Estimates for ideal, clean interfaces

{"formula": "R-3m KErS2(10-14) on P-1 Nb2Se9(001)", "xc": "ML-estimated r²SCAN+rVV10", "ideal work of separation (W_sep) [J/m^2]": 0.4}
{"formula": "GaSb(100)/MgTiO₃(0001) junction", "xc": "ML-estimated r²SCAN+rVV10", "ideal work of separation (W_sep) [J/m^2]": 0.74}
{"formula": "SrSn(001)/Cu(100) junction", "xc": "ML-estimated r²SCAN+rVV10", "ideal work of separation (W_sep) [J/m^2]": 1.75}
{"formula": "Nb₂C(100)/WSe₂(0001) junction", "xc": "ML-estimated r²SCAN+rVV10", "remark": "this method failed a lab check: work of separation", "ideal work of separation (W_sep) [J/m^2]": 1.28}
{"formula": "YGe₃(010)/YOF(0001) junction", "xc": "ML-estimated r²SCAN+rVV10", "remark": "this method failed a lab check: work of separation", "ideal work of separation (W_sep) [J/m^2]": 0.93}
{"formula": "Te(10-10)/CuGaTe₂(110) junction", "xc": "ML-estimated r²SCAN+rVV10", "ideal work of separation (W_sep) [J/m^2]": 0.41}
{"formula": "W₂B(001)/TiGa₃(001) junction", "xc": "ML-estimated r²SCAN+rVV10", "ideal work of separation (W_sep) [J/m^2]": 5.39}
{"formula": "P21/c MoO2(100) on R-3m KTbS2(10-14)", "xc": "ML-estimated r²SCAN+rVV10", "remark": "this method failed a lab check: work of separation", "ideal work of separation (W_sep) [J/m^2]": 0.89}
{"formula": "cubic TaN(100)/Ca₂PI(10-14) junction", "xc": "ML-estimated r²SCAN+rVV10", "remark": "this method failed a lab check: work of separation", "ideal work of separation (W_sep) [J/m^2]": 0.76}
{"formula": "Nb₃Te(111)/NbIr₃(100) junction", "xc": "ML-estimated r²SCAN+rVV10", "ideal work of separation (W_sep) [J/m^2]": 4.87}
{"formula": "VIr₃(110)/GdScO₃(100) junction", "xc": "ML-estimated r²SCAN+rVV10", "remark": "this method failed a lab check: work of separation", "ideal work of separation (W_sep) [J/m^2]": 2.84}
{"formula": "SrGa₄(103)/TiSi₂(001) [Cmcm] junction", "xc": "ML-estimated r²SCAN+rVV10", "ideal work of separation (W_sep) [J/m^2]": 1.56}